The numbers that follow are not calculations or measurements: all are machine-learned estimates of what the specified method would give. Some random noise has been added.

Our ML-estimated HSE06 estimate of the total association energy (energy released when the vacancy and all dopants come together, all species neutral) for the dopant-decorated vacancy PMgV in Si is about 4.45 eV.
Entry for the Fe interstitial bound to a vacancy with three S on neighbouring lattice sites in germanium: ML-estimated HSE06 capture energy (drop in energy on adding one neutral interstitial to the neutral cluster) = 2.4 eV.
In the ML-estimated HSE06 description of the nearest-neighbour configuration of Ag occupying one Ge site and one W atom in an interstitial position in SiGe, ordered as zinc blende (the real alloy is random) (remark: all defects neutral), the defect-pair binding energy is 1.3 eV.
The neutral-pair binding energy for the Zr_Si substitutional defect and Ca on the Ge sublattice in adjacent positions in the SiGe, ordered as zinc blende (the real alloy is random) lattice, according to ML-estimated HSE06, is 2.57 eV.
Within the ML-estimated HSE06 approximation, the pair binding energy (neutral charge states, negative if unbound) for Ca on a host lattice site and substitutional Cd on the Si site side by side in Si (Fd-3m) takes the value 1.8 eV.
With exchange and correlation described by ML-estimated HSE06, the pair binding energy (energy of the isolated neutral defects minus that of the neutral pair) for interstitial Mo adjacent to Mg at a site normally held by Ge in germanium is 2.1 eV.
The neutral-pair binding energy (positive when the pair is more stable than its separate neutral parts) obtained with ML-estimated HSE06 for a defect pair in silicon with Cl at an interstitial site next to the F interstitial is 0.4 eV.
We report the ML-estimated HSE06 pairwise binding energy for Ge (Fd-3m) with Bi on the Ge sublattice sitting right next to an extra C atom between lattice sites (remark: all defects neutral) as about 0.6 eV.
The ML-estimated HSE06 value of the neutral-pair binding energy (positive when the pair is more stable than its separate neutral parts) for a vacant lattice site and Ru substituting for Si side by side in silicon is 2.4 eV.
Within ML-estimated HSE06, the defect-defect binding energy for Li occupying one Si site in the first coordination shell of the Hf_i defect in SiGe, ordered as zinc blende (the real alloy is random) (remark: all defects neutral) comes to 2.60 eV.
